Estimated by a model fitted to DFT

| crystal | theory | remark | result |
|---|---|---|---|
| Fe<sub>3</sub>Al<sub>2</sub>Si<sub>3</sub> (001)/strontium nitride bromide (0001) | surrogate r²SCAN+rVV10 | - | separation work 0.5 J/m^2 |
| nickel monoboride (111)/PaAs (100) | surrogate r²SCAN+rVV10 | - | separation work 2.3 J/m^2 |
| diniobium carbide (100)/yttrium tetraboride (110) | surrogate r²SCAN+rVV10 | - | separation work 3.7 J/m^2 |
| I4/mmm TiAl3(112) on P4/mmm TiAl(101) | surrogate r²SCAN+rVV10 | - | separation work 3.9 J/m^2 |
| V<sub>6</sub>Si<sub>5</sub> (110)/vanadium (111) | surrogate r²SCAN+rVV10 | - | separation work 5.2 J/m^2 |
| osmium (0001) on top of WSi-terminated pentatungsten trisilicide (110) (W5Si3 structure) | surrogate r²SCAN+rVV10 | this method has passed no lab check, and failed one on pairs that react | ideal work of separation (W<sub>sep</sub>) 5.1 J/m^2 |
| SrHg (100)/copper niobium sulfide (100) | surrogate r²SCAN+rVV10 | this method failed a lab check: work of separation | separation work 1.8 J/m^2 |
| P63/mmc Ti2GaC(0001) on Fm-3m InTe(110) | surrogate r²SCAN+rVV10 | - | separation work 2.9 J/m^2 |